ML estimates for known or invented materials (not simulated directly)

| Compound | Symmetry | Case | Theory | Percent of heat-carrying phonon scattering due to four-phonon processes |
|---|---|---|---|---|
| Ba5(AsO4)3Cl | P63/m | at 300 K | ML-r2SCAN | 14.3 |